Estimates for ideal, clean interfaces

film of Be (0001) on Nb-terminated Nb2AlC (0001) (211 MAX type) by ML-predicted r2SCAN+rVV10 (remark: this method has passed no lab check, and failed one on pairs that react) -> work of separation 4.56 J/m²
P2/c ScTaO4(110) on Fm-3m CaF2(111) by ML-predicted r2SCAN+rVV10 -> work of separation 0.92 J/m²
film of MAX-phase Ti2AlN (0001) on monoclinic Ca3V2O8 (11-2) by ML-predicted r2SCAN+rVV10 (remark: this method failed a lab check: work of separation) -> work of separation 2.59 J/m²
film of tetragonal ZrAl3 (101) on NiAs-type RhTe (10-10) by ML-predicted r2SCAN+rVV10 -> work of separation 2.25 J/m²
film of tetragonal HfSiS (001) on α-Po (100) by ML-predicted r2SCAN+rVV10 -> work of separation 0.46 J/m²
film of hexagonal TaSi2 (0001) on hcp Lu (0001) by ML-predicted r2SCAN+rVV10 -> work of separation 3.52 J/m²
film of D03 LaMg3 (111) on cubic CdTe (111)A by ML-predicted r2SCAN+rVV10 (remark: this method failed a lab check: work of separation) -> work of separation 1.58 J/m²
R-3m B13C2(0001) on P63/mmc Zr(0001) by ML-predicted r2SCAN+rVV10 -> work of separation 5.08 J/m²
film of face-centered cubic Ag (110) on cubic Laves phase NdPt2 (110) by ML-predicted r2SCAN+rVV10 -> work of separation 2.28 J/m²
film of hexagonal C (0001) on rhombohedral AlF3 (0001) by ML-predicted r2SCAN+rVV10 (remark: this method failed a lab check: work of separation) -> work of separation 0.21 J/m²
film of hexagonal WN (10-12) on cubic ZnSe (100) by ML-predicted r2SCAN+rVV10 (remark: this method failed a lab check: work of separation) -> work of separation 2.44 J/m²
film of hexagonal Co (10-11) on cubic RuSi (100) by ML-predicted r2SCAN+rVV10 (remark: this method failed a lab check: work of separation) -> work of separation 4.14 J/m²
film of hexagonal MoSe2 (0001) on cubic Ar (100) by ML-predicted r2SCAN+rVV10 -> work of separation 0.15 J/m²
Imm2 Cu2GeTe3(010) on P4/nmm PrOBr(001) by ML-predicted r2SCAN+rVV10 (remark: this method failed a lab check: work of separation) -> work of separation 0.21 J/m²
Fm-3m Au(111) on Immm Sr2PdO3(101) by ML-predicted r2SCAN+rVV10 (remark: this method failed a lab check: work of separation) -> work of separation 0.98 J/m²
film of rutile IrO2 (110) on tetragonal YSi2 (001) by ML-predicted r2SCAN+rVV10 -> work of separation 3.41 J/m²
Bi(0001) on VN(001) (rock salt structure) by ML-predicted r2SCAN+rVV10 (remark: this method has passed no lab check, and failed one on pairs that react) -> work of separation 0.73 J/m²
film of WC-type MoP (10-11) on hexagonal HfB2 (11-20) by ML-predicted r2SCAN+rVV10 -> work of separation 3.66 J/m²
film of rhombohedral Al4C3 (0001) on orthorhombic Sr2PdO3 (101) by ML-predicted r2SCAN+rVV10 -> work of separation 0.91 J/m²
film of tetragonal HfH2 (112) on antiperovskite Na3OCl (100) by ML-predicted r2SCAN+rVV10 (remark: this method failed a lab check: work of separation) -> work of separation 1.98 J/m²
film of cubic Mo3Ge (110) on hexagonal YCu5 (10-10) by ML-predicted r2SCAN+rVV10 -> work of separation 3.68 J/m²
P63/mmc NbSe2(0001) on Pm-3n Mo3Si(100) by ML-predicted r2SCAN+rVV10 -> work of separation 2.18 J/m²
P63/mcm Sc5Si3(10-10) on Pnma BaCl2(100) by ML-predicted r2SCAN+rVV10 (remark: this method failed a lab check: work of separation) -> work of separation 0.91 J/m²
film of cubic PdCu3 (100) on tetragonal BaNb4O6 (100) by ML-predicted r2SCAN+rVV10 -> work of separation 2.64 J/m²
film of orthorhombic Fe3C (010) on tetragonal CuGaSe2 (101) by ML-predicted r2SCAN+rVV10 (remark: this method failed a lab check: work of separation) -> work of separation 2.22 J/m²
film of Cr (110) on CaTiO3 (001) (orthorhombic perovskite type) by ML-predicted r2SCAN+rVV10 (remark: this method failed a lab check: a work of adhesion's change between two substrates) -> work of separation 1.96 J/m²
Im-3m Mo(100) on Im-3 IrAs3(100) by ML-predicted r2SCAN+rVV10 (remark: this method failed a lab check: work of separation) -> work of separation 3.83 J/m²
film of rhombohedral CuAlO2 (01-12) on cubic LaN (100) by ML-predicted r2SCAN+rVV10 -> work of separation 0.97 J/m²
film of B2 TbMg (111) on CsCl-type YbPd (111) by ML-predicted r2SCAN+rVV10 -> work of separation 2.37 J/m²
Pt(111) on NiSi(111) (MnP structure) by ML-predicted r2SCAN+rVV10 (remark: this method has passed no lab check, and failed one on pairs that react) -> work of separation 4.1 J/m²
film of hexagonal CdSe (0001)A on hexagonal MoSe2 (0001) by ML-predicted r2SCAN+rVV10 -> work of separation 0.26 J/m²
film of cubic LaZn (111) on hexagonal SrIn2P2 (0001) by ML-predicted r2SCAN+rVV10 (remark: this method failed a lab check: work of separation) -> work of separation 2.31 J/m²